In place of calculations or measurements, all entries below give a machine-learned model's estimate of what the named method would yield. Some random noise has been added.

Note that the surrogate r²SCAN film-substrate work of separation (including relaxation, with the impurity remaining on the surface where it is more stable) for Pd(111)/SrSnO3(001) with zirconium at a coverage of 1/4 ML between film and substrate (remark: not checked against measurements) is 2.2 J/m2.
Surrogate r²SCAN | a layer of Cd(0001) on a substrate of polar orthorhombic hafnia-type HfO2(110) with carbon at 10.3 atoms per nm² sandwiched between them (remark: not checked against measurements) | work of separation | about 0.7 J/m2
The surrogate r2SCAN+rVV10 data give the relaxed separation work (lower of the values for leaving the impurity on the film or on the substrate) for MgF2(110) coated with Cu(001), with 12.6 chlorine atoms per square nanometre at the boundary (remark: this method failed a lab check: a work of adhesion's change between two substrates) as about 0.3 J/m2.
Surrogate r²SCAN relaxed work of separation (impurity left on the energetically preferred surface) for the Na(110)/Sc2O3(110) junction incorporating 6.6 fluorine atoms per square nanometre (remark: not checked against measurements): 1.3 J/m2.
We consider Nb(110) deposited over an amount of sulfur equivalent to 1.06 ML on PtCoO2(01-12) (remark: this method has passed no lab check, and failed one on pairs that react), for which the surrogate r2SCAN+rVV10 relaxed separation work is 0.40 J/m2.
Result for the Au(111)-on-NbN(001) interface carrying an amount of silicon equivalent to 0.81 ML (remark: this method has passed no lab check, and failed one on pairs that react), surrogate r2SCAN+rVV10 level, relaxed interfacial work of separation: 2.1 J/m2.
Method: surrogate r²SCAN; property: work of adhesion (energy per area to part the interface into relaxed surfaces, leaving the impurity where the energy is lower); structure: a film of Al(111) on HfSi2(101) with 0.85 ML of phosphorus at the interface (remark: not checked against measurements); value: about 1.2 J/m2.
The surrogate r²SCAN relaxed film-substrate work of separation for Rh(001) on O-terminated PdCoO2(0001) with 10.9 atoms/nm² of sulfur where the two meet (remark: not checked against measurements) is 0.1 J/m2.
With surrogate r2SCAN+rVV10, the relaxed separation work for the Sb(0001)/NiSi(111) boundary decorated with oxygen at a coverage of 1.14 ML (remark: this method has passed no lab check, and failed one on pairs that react) is about 0.66 J/m2.
With surrogate r2SCAN+rVV10, the work of separation after relaxation for a film of Ru(0001) on La2SiO5(-101) with an amount of phosphorus equivalent to 0.64 ML at the interface (remark: this method failed a lab check: a work of adhesion's change between two substrates) is 0.8 J/m2.
Based on surrogate r²SCAN, the work of adhesion (energy per area to part the interface into relaxed surfaces, leaving the impurity where the energy is lower) for an interface holding 2.3 titanium atoms per square nanometre between Cr(110) and ZrN(110) (remark: not checked against measurements) is estimated at 3.29 J/m2.
If surrogate r²SCAN is used for the Tl(0001)/Mo2C(110) boundary decorated with 8.4 titanium atoms per square nanometre (remark: not checked against measurements), the resulting relaxed separation work is about 2.0 J/m2.
System: Cd(0001) deposited over sulfur at a dose of 2.2e14 cm^-2 on tetragonal zirconia-type ZrO2(101) (remark: this method failed a lab check: a work of adhesion's change between two substrates); functional: surrogate r2SCAN+rVV10; relaxed separation work: 0.88 J/m2.
